Predictions of a model fitted to DFT for real and hypothetical materials

amorphous Ti66Sb34 oxide by ML-r2SCAN (remark: a learned potential made the glass) → E_form -2.4 eV per atom
CoSnNb2O8 (Cmmm) by ML-r2SCAN+U (remark: without LO-TO splitting) → maximum zone-center phonon frequency (no LO-TO splitting) 827 1/cm
ErSi/AlP(001) Schottky junction by ML-r2SCAN → energy per unit interface area 0.0 J/m²
Na5Li10Ga3S12 (P21/m), (010) surface, from the bulk band edges by ML-r2SCAN → IP 5.3 eV
amorphous Mg36Te27Ta27Al10 oxide by ML-r2SCAN (remark: a learned potential made the glass) → predicted energy gap including band tails 3.3 eV
La4N2Se3 (C2/c), Sb substitutional on Se by ML-HSE06 (remark: further charges may be stable) → (0/-1) defect level above the top of the valence band 1.2 eV
La4V5C4O22 (P-1) by ML-r2SCAN+U → average electron effective mass 15 m_e
InAs0.4375P0.5625/In0.8125Ga0.1875As0.25P0.75 heterojunction, coherently strained to (001)-oriented InP by ML-HSE06+SOC (remark: this method failed a lab check) → electron barrier from InAs0.4375P0.5625 into In0.8125Ga0.1875As0.25P0.75 0.1 eV
Ca25Hf3Zr2V10N40 (I4mm) by ML-r2SCAN → compression modulus 120 GPa
LaAgMg4S6 (Fddd), temperature: 300 by ML-r2SCAN → direction-averaged phonon thermal conductivity of the isotopically pure crystal at 300 K from the Boltzmann transport equation with r2SCAN 1.1 W m⁻¹ K⁻¹
a-(La2O3)0.378(Al2O3)0.303(HfO2)0.319 by ML-r2SCAN+rVV10 (remark: a learned potential made the glass) → density 6.0 g/cm^3
Sc3PdC4 (Immm) by ML-r2SCAN → ρ(300 K) 41 μΩ-cm